Values estimated by a neural network:

With ML-HSE06 hybrid DFT, we obtain for Tl$_2$SnO$_3$ (P$\bar{1}$, #2) a formation enthalpy of -1.10 eV per atom. With ML-r2SCAN meta-GGA, we obtain for NaMnF$_4$ (C2/m, #12) an electron effective mass of 6.3 mₑ. Calculations on Pt$_{10}$Hf$_3$O$_{16}$ (R3, #146) with ML-r²SCAN+U yield a compression modulus of 188 GPa. With ML-r2SCAN meta-GGA, we obtain for Sm$_3$YTi$_4$Sn$_3$Pt$_{18}$ (Immm, #71) a compression modulus of 171 GPa. With an ML model of a dielectric-dependent hybrid+SOC, we obtain for the interface of β-Al$_{0.75}$In$_{0.25}$GaO$_3$ with β-Al$_{0.75}$In$_{0.5}$Ga$_{0.75}$O$_3$, coherently strained to ($\bar{2}$01)-oriented β-Al$_{1.25}$Ga$_{0.75}$O$_3$ (remark: this method failed a lab check) a VBO (β-Al$_{0.75}$In$_{0.25}$GaO$_3$ relative to β-Al$_{0.75}$In$_{0.5}$Ga$_{0.75}$O$_3$) of -0.27 eV. Calculations on a Pd(100) contact to monolayer Bi$_2$Se$_3$ with ML-r²SCAN+rVV10 yield an unrelaxed work of adhesion of 2.35 J/m2. With ML-r2SCAN meta-GGA, we obtain for Mn$_7$VPt$_{21}$Rh$_3$Au$_{16}$ (R3, #146) a formation enthalpy of -0.23 eV per atom. Calculations on Gd2ScN3 (Immm) with ML-HSE06 hybrid DFT yield an electronic dielectric constant of 9.2. With ML-r²SCAN with HSE06's shift, we obtain for a-Al–Sr–P–O (27.8 at.% Al, 11.6 at.% Sr, 2.1 at.% P and 58.5 at.% O) (remark: a learned potential made the glass; this method failed a lab check) an estimated band gap energy by the Tauc method of 5.47 eV. With ML-r²SCAN+rVV10, we obtain for K$_2$SrSe$_2$ (P$\bar{3}$m1, #164) a formation enthalpy of -1.70 eV per atom. Calculations on In0.125Al0.4375Ga0.4375Sb/In0.1875Al0.625Ga0.1875As0.1875Sb0.8125 on Al0.625Ga0.375Sb(001) with ML-HSE06+SOC (remark: this method failed a lab check) yield a CBO (In$_{0.1875}$Al$_{0.625}$Ga$_{0.1875}$As$_{0.1875}$Sb$_{0.8125}$ relative to In$_{0.125}$Al$_{0.4375}$Ga$_{0.4375}$Sb) of -0.01 eV. Calculations on the (101) facet of HgCo$_4$O$_5$ (C2/m, #12) with ML-r2SCAN meta-GGA yield a surface formation energy of 0.63 J/m2. With ML-r2SCAN meta-GGA, we obtain for ErZn12 on α-Ga2O3(0001) a specific interfacial energy of -1.33 J/m2. Calculations on the (010) facet of ZrNiSi (Pnma, #62) with an ML model of the study of adsorption in HSE06+D4 (starting from r²SCAN's structures) yield an E$_{ads}$(C) from HSE06+D4 of 1.56 eV. Calculations on a-Si–Sr–Sc–O (18.4 at.% Si, 10.4 at.% Sr, 9.6 at.% Sc and 61.6 at.% O) with ML-HSE06 hybrid DFT (remark: a learned potential made the glass) yield an estimated band gap (tail states included) of 5.57 eV. Calculations on a-Si–Mg–Sc–O (19.8 at.% Si, 17.4 at.% Mg, 2.4 at.% Sc and 60.5 at.% O) with an ML model of a learned potential yield a volumetric mass density of 2.65 g cm⁻³. With ML-r2SCAN meta-GGA, we obtain for CuMnHfS4 (Imma) a rigidity modulus of 32.7 GPa. Calculations on a PtTe contact to monolayer BiOCl with ML-r²SCAN+rVV10 with HSE06 band edges (remark: this method failed a lab check) yield an n-type barrier height of 0.15 eV. Calculations on Zn$_3$Al$_2$Se$_6$ (R3, #146) (absolute temperature 300 K) with ML-r²SCAN+rVV10 yield a κ$_L$ (isotopically pure) of 6.9 W/m-K. Calculations on Gd2Sn2O7 (Fd-3m) with ML-r2SCAN meta-GGA yield a hole mass of 1.88 mₑ. With ML-r²SCAN+rVV10, we obtain for a-SnGeTe (atomic ratio Sn:Ge:Te = 39:28:33) (remark: a learned potential made the glass) a Young's modulus E of 36.1 GPa. Calculations on Ba2AuGa3 (Pmm2) with ML-r2SCAN meta-GGA yield a compression modulus of 42.9 GPa. With ML-r2SCAN meta-GGA, we obtain for W$_3$Rh$_3$Ni$_2$ (Immm, #71) a plasma energy ħω_p of 4.63 eV. Calculations on the (101) facet of BaSrSn$_2$Se$_3$S (P2$_1$, #4) (from the bulk band edges) with ML-r2SCAN meta-GGA yield a valence band maximum below the vacuum level of 4.56 eV. Calculations on the (001) facet of LaMgSi (P4/nmm, #129) with ML-r2SCAN meta-GGA yield a workfunction of 2.39 eV. With ML-r2SCAN meta-GGA, we obtain for BaYZn$_4$ (P6/mmm, #191) an intrinsic resistivity at 300 K of 50 μΩ·cm. Calculations on a-MgSiSe (atomic ratio Mg:Si:Se = 25:21:54) with ML-r²SCAN+rVV10 (remark: a learned potential made the glass) yield a Young's modulus E of 31.9 GPa. With ML-r²SCAN+rVV10, we obtain for Ca2Sb2S6 (R-3) a hole mass of 1.57 mₑ. Calculations on In$_5$SbS$_4$ (I4/m, #87) with ML-HSE06 hybrid DFT yield an estimated VBM–CBM gap of 0.00 eV. Calculations on Y$_4$Sc$_7$AgPd$_8$ (P4/nmm, #129) with ML-r2SCAN meta-GGA yield a rigidity modulus of 29.5 GPa. With ML-r²SCAN+rVV10 with HSE06 band edges, we obtain for Pb(001)/rhombohedral perovskite-structured LaAlO$_3$(10$\bar{1}$4) an n-type barrier height of 1.46 eV. Calculations on bilayer LuBr(OH)$_2$ with ML-r²SCAN+rVV10 (remark: this method failed a lab check) yield a work of separation of 0.747 J/m2.